Estimated by a model fitted to DFT

LaRh2(110) [Fd-3m] deposited on ThTe(110) [Pm-3m] by surrogate r²SCAN+rVV10 => work of separation per unit area 3.2 J m-2
FeB(001) [Pnma] deposited on SiGe(110) [F-43m] by surrogate r²SCAN+rVV10 (remark: this method failed a lab check: work of separation) => work of separation per unit area 2.5 J m-2
Ag(111) [Fm-3m] deposited on Nb3Pt(111) [Pm-3n] by surrogate r²SCAN+rVV10 => work of separation per unit area 2.93 J m-2
ScPt3(110) [Pm-3m] deposited on Ga2O3(100) [C2/m] by surrogate r²SCAN+rVV10 (remark: this method failed a lab check: work of separation) => work of separation per unit area 1.36 J m-2
LiC(011) [Immm] deposited on PtS(101) [P42/mmc] by surrogate r²SCAN+rVV10 => work of separation per unit area 1.46 J m-2
Ta2N(10-10) [P-31m] deposited on KTbS2(10-14) [R-3m] by surrogate r²SCAN+rVV10 (remark: this method failed a lab check: work of separation) => work of separation per unit area 1.67 J m-2
P-62m Pt2Ge(10-10) on F-43m CdS(110) by surrogate r²SCAN+rVV10 (remark: this method failed a lab check: work of separation) => work of separation per unit area 1.22 J m-2
Nb4O5(100) [P42/nmc] deposited on HfMo2(111) [Fd-3m] by surrogate r²SCAN+rVV10 => work of separation per unit area 4.19 J m-2
Sn(101) [I41/amd] deposited on SrCaSi(100) [Pnma] by surrogate r²SCAN+rVV10 (remark: this method failed a lab check: work of separation) => work of separation per unit area 1.48 J m-2
TaSe3(001) [P21/m] deposited on GeAsSe(001) [Pnna] by surrogate r²SCAN+rVV10 (remark: this method failed a lab check: work of separation) => work of separation per unit area 0.25 J m-2
Cmcm YGe3(001) on P4/mbm YB4(100) by surrogate r²SCAN+rVV10 => work of separation per unit area 2.36 J m-2
Ta(110) on WSi2(110) by surrogate r²SCAN+rVV10 (remark: this method has passed no lab check, and failed one on pairs that react) => interface separation energy 4.96 J m-2
Ti8C5(01-12) [R-3m] deposited on K2MgH4(001) [I4/mmm] by surrogate r²SCAN+rVV10 (remark: this method failed a lab check: work of separation) => work of separation per unit area 0.6 J m-2
Si3N4(10-10) [P31c] deposited on PbTe(110) [Fm-3m] by surrogate r²SCAN+rVV10 => work of separation per unit area 1.27 J m-2
Pb(001) on Ta2O5(110) (B-type pentoxide structure) by surrogate r²SCAN+rVV10 (remark: this method failed a lab check: a work of adhesion's change between two substrates) => interface separation energy 0.63 J m-2
Nd2O3(01-11) [P-3m1] deposited on Bi2Te3(0001) [R-3m] by surrogate r²SCAN+rVV10 => work of separation per unit area 0.4 J m-2
P42/n Zr3Ge(100) on Pm-3m ScPt3(100) by surrogate r²SCAN+rVV10 => work of separation per unit area 4.77 J m-2
Y4C5(010) [Pbam] deposited on LaMg3(100) [Fm-3m] by surrogate r²SCAN+rVV10 => work of separation per unit area 2.04 J m-2
Pm-3m TmAu(100) on Pbam Ti9Se2(010) by surrogate r²SCAN+rVV10 => work of separation per unit area 2.6 J m-2
Ta4AlC3(0001) [P63/mmc] deposited on KPrTe2(10-14) [R-3m] by surrogate r²SCAN+rVV10 (remark: this method failed a lab check: work of separation) => work of separation per unit area 1.34 J m-2
CdSe(100) [F-43m] deposited on CoO(100) [Fm-3m] by surrogate r²SCAN+rVV10 => work of separation per unit area 0.9 J m-2
CaMg2As2(0001) [P-3m1] deposited on RbLaS2(0001) [R-3m] by surrogate r²SCAN+rVV10 => work of separation per unit area 0.28 J m-2
Pnma PdGe(101) on P63/mmc Re(10-11) by surrogate r²SCAN+rVV10 => work of separation per unit area 3.96 J m-2
Y(0001) on B-terminated HfB2(0001) by surrogate r²SCAN+rVV10 (remark: this method has passed no lab check, and failed one on pairs that react) => interface separation energy 5.27 J m-2